Estimates for ideal, clean interfaces

Compound  Method  W_sep [J/m²]
Fm-3m NaI(100) on P63/m PrBr3(11-20)  surrogate r2SCAN+rVV10  0.2